Compound; Symmetry; Case; Functional; Specific surface energy [J m⁻²]
VAs; P-6m2; (11-21) surface; ML-r²SCAN; 1.78
Mg2HfB3; P-3m1; (0001) surface; ML-r²SCAN; 0.76
BiCrSe3; P21/m; (001) surface; ML-r²SCAN; 0.09
Na4O3; P63/m; (0001) surface; ML-r²SCAN; 0.47
(11-22)-oriented AsHHf surface; P-6m2; -; ML-r²SCAN; 1.68
(1 1 1)-oriented Al2AsGeK surface; P2/m; -; ML-r²SCAN+rVV10; 0.56
(1 0 0)-oriented GeNNbO3 surface; Ima2; -; ML-r²SCAN; 0.98
(0001)-oriented LaOs2 surface; P6_3/mmc; -; ML-r²SCAN; 1.58